Estimated by a model fitted to DFT

ML-estimated r²SCAN+rVV10 gives the Ba3SnO(110) (Pm-3m)/Ho2O3(110) (Ia-3) interface (remark: this method failed a lab check: work of separation) a work of separation per unit area of 1.2 J m-2.
ML-estimated r²SCAN+rVV10 predicts that the ThTe(110) (Pm-3m)/AgAlS2(110) (I-42d) interface (remark: this method failed a lab check: work of separation) has a work of separation per unit area of 1.1 J m-2.
ML-estimated r²SCAN+rVV10 predicts that P-3m1 PtS2(0001) on Pna21 ZnGeN2(100) has a work of separation per unit area of 0.7 J m-2.
ML-estimated r²SCAN+rVV10 gives P4/nmm PaAs2(001) on P4/mmm CoPt(100) a work of separation per unit area of 3.5 J m-2.
ML-estimated r²SCAN+rVV10 gives the TiC(100) (Fm-3m)/GaP(110) (F-43m) interface (remark: this method failed a lab check: work of separation) a work of separation per unit area of 1 J m-2.
ML-estimated r²SCAN+rVV10 predicts that the ThNi2(0001) (P6/mmm)/W(110) (Im-3m) interface has a work of separation per unit area of 4.9 J m-2.
ML-estimated r²SCAN+rVV10 predicts that the KPrS2(10-14) (R-3m)/BaBiO3(111) (C2/m) interface has a work of separation per unit area of 1.1 J m-2.
ML-estimated r²SCAN+rVV10 predicts that the Pd(111) (Fm-3m)/Os(10-11) (P6_3/mmc) interface has a work of separation per unit area of 5.3 J m-2.
ML-estimated r²SCAN+rVV10 gives the HgI2(001) (P4_2/nmc)/HgCdO2(010) (C2/m) interface a work of separation per unit area of 0.3 J m-2.
ML-estimated r²SCAN+rVV10 gives the B-ended ScB2(0001)/Tl(0001) interface (remark: this method has passed no lab check, and failed one on pairs that react) an interface separation energy of 2 J m-2.
ML-estimated r²SCAN+rVV10 gives P63mc PbI2(0001) [4H polytype] on Fm-3m KH(110) a work of separation per unit area of 0.2 J m-2.
ML-estimated r²SCAN+rVV10 gives the LuIr2(100) (Fd-3m)/Rb3AuO(100) (Pm-3m) interface (remark: this method failed a lab check: work of separation) a work of separation per unit area of 1.3 J m-2.
ML-estimated r²SCAN+rVV10 gives the LaRh(010) (Cmcm)/TiAlN2(001) (P4/mmm) [rock salt (100)] interface a work of separation per unit area of 2.1 J m-2.
ML-estimated r²SCAN+rVV10 gives the ZrSiS(001) (P4/nmm)/ScSb(100) (Fm-3m) interface a work of separation per unit area of 0.5 J m-2.
ML-estimated r²SCAN+rVV10 predicts that the TaN-ended ε-TaN-type TaN(11−21)/RuAl(110) interface (remark: this method has passed no lab check, and failed one on pairs that react) has an interface separation energy of 3.4 J m-2.
ML-estimated r²SCAN+rVV10 predicts that the B13C2(0001) (R-3m)/SiS2(100) (Ibam) interface (remark: this method failed a lab check: work of separation) has a work of separation per unit area of 1.2 J m-2.